CaZr2Cu2 [I4/mmm] by ML-DFT (r2SCAN) -> second-order elastic constant C12 58 GPa
Sc5Ga4CuIr [P4/mmm] by ML-DFT (r2SCAN) -> second-order elastic constant C12 78 GPa
Ba6NiIr3Au2 [Pnma] by ML-r2SCAN+rVV10 -> second-order elastic constant C12 28 GPa
B2Ti2O5Se2 [C2/m] by ML-DFT (r2SCAN) -> second-order elastic constant C12 38 GPa